Machine-learning estimates, not calculations

surrogate HSE06 predicts that B on Hf's site next to In on Hf's site in monoclinic HfO2 has a charge-neutral pair binding energy of 1.3 eV.